Nb4Ge3 (I4/mcm, No. 140), interstitial germanium diffusion, path: the easiest
functional: ML-r2SCAN on a learned potential's paths
barrier height for migration: 0.65 eV